ML-r2SCAN gives the monoclinic CaFNO$_3$(001) surface (P2$_1$/c) an estimated band gap at the surface of 4.15 eV.

ML-r2SCAN predicts that triclinic Si$_7$SnTi$_4$ (P$\bar{1}$) has an interband imaginary permittivity ε″ at 0.75 eV of 40.5.

ML-r2SCAN gives Na24Zr2Bi7ClO34 (P21) an estimated dE_g^dir/d ln V of -2.27 eV.

ML-r2SCAN gives RbAg2VSe3S (C2) a calculated density of 4.64 g/cm3.

ML-r2SCAN predicts that orthorhombic Al$_2$Ba$_2$O$_5$ (Ima2) has an electron effective mass along c of 0.51 m0.

ML-r2SCAN gives monoclinic Al$_2$Ge$_3$P$_8$Zn$_3$ (Cm) (at 300 K) a thermal diffusivity due to phonons of 17.2 mm²/s.

ML-r2SCAN+U shifted to the HSE06 gap predicts that RbNi(CO3)F (P-6c2) has an ordinary index n$_o$ at 589 nm (E ⊥ c) of 1.65.

ML-r2SCAN+rVV10 predicts that C7H5ClN4O (P21/c) has a modulus of elasticity in tension of 16.8 GPa.